Surrogate-model predictions for real and hypothetical materials (not simulated directly)

Task: estimate the ML-DD-r2SCANH with spin-orbit coupling result for Na2ZnSnO4 in #4.
Answer: estimated electronic band gap 5.0 eV

Task: estimate the ML-HSE06 result for CuRuF6 in #31.
Answer: estimated electronic band gap 2.4 eV